As2 Cu7 Zn1 (I4/mmm) by ML-r²SCAN => imaginary dielectric function ε2 (interband only) at 1 eV 33
Cs3 Np1 O10 S2 (P-1) by ML-r2SCAN shifted to the HSE06 gap => absorption threshold for vertical transitions at α = 10 μm⁻¹ 6.4 eV
Al1 N2 Y3 (P63/mmc) by ML-r²SCAN => imaginary dielectric function ε2 (interband only) at 5 eV 5.2
Ca11Zr5O24 (P-1) by ML-r2SCAN+U shifted to the HSE06 gap => ideal solar cell efficiency for a 0.5 μm thick absorber with direct absorption only 0 %